Estimates only: a machine-learned model predicted what each named method would give, and no value below is a calculation or measurement. Some random noise has been added.

With the surrogate HSE06 functional, the binding energy for the 1NN complex of one P atom in place of a host Si atom with Zr substituting for Si in SiGe (remark: all defects neutral) works out to 0.50 eV.
Property: defect binding energy (pair and separate parts all uncharged, positive means bound); system: the 1NN complex of Au at an interstitial site with Ag at an interstitial site in Si; surrogate HSE06 value: 1.29 eV.
The neutral-state binding energy for a single Na interstitial as a nearest neighbour of interstitial Al in silicon, according to surrogate HSE06, is 0.6 eV.
With surrogate HSE06, the interstitial trapping energy (energy before capture minus energy after, neutral charge states throughout) for the vacancy-dopant cluster S2V in silicon with an interstitial Mn atom attached is about 2.54 eV.
For a single Ge vacancy adjacent to one La atom in place of a host Ge atom in germanium, the defect binding energy (pair and separate parts all uncharged, positive means bound) at the surrogate HSE06 level of theory is 2.7 eV.
If surrogate HSE06 is used for the nearest-neighbour pair of the Na interstitial and one Re atom in place of a host Si atom in Si (Fd-3m) (remark: all defects neutral), the resulting defect-defect binding energy is 1.4 eV.
